ML estimates for real and hypothetical materials (not simulated directly):

| Crystal | Theory | Remark | Modulus of elasticity [GPa] |
|---|---|---|---|
| a-Al-Y-Si-La-O (cation ratio Al:Y:Si:La = 48:25:20:7) | ML-r2SCAN+rVV10 | a learned potential made the glass | 108 |